A fitted model's guesses for materials that may not exist (not simulated directly).

ML-r2SCAN+rVV10 with HSE06 band edges run on CaCu5-type ThIr5 (0001) on a hexagonal MoTe2 (0001) substrate (remark: this method failed a lab check) finished: Ec − EF at the interface = 0.47 eV